* film of La2O2Se(01-11) on NiF2(110): ML-r2SCAN+rVV10 with HSE06 band edges VBM of La2O2Se relative to NiF2 2.86 eV
* film of triclinic HfZrO4(001) [baddeleyite (001)] on orthorhombic perovskite BaTiO3(010), lattice match 2: ML-r2SCAN+rVV10 with HSE06 band edges VBM of HfZrO4 relative to BaTiO3 -0.18 eV
* film of LiRhO2(10-14) on CuInSe2(110): ML-r2SCAN+rVV10 with HSE06 band edges VBM of LiRhO2 relative to CuInSe2 -0.57 eV
* Fm-3m SrS(100) on P63/mmc MoS2(0001): ML-r2SCAN+rVV10 with HSE06 band edges VBM of SrS relative to MoS2 0.27 eV